Surrogate-model predictions

ML-estimated r2SCAN+rVV10 gives the ScRh3(100)/Ti2O(0001) interface a W_sep of 6.41 J/m2.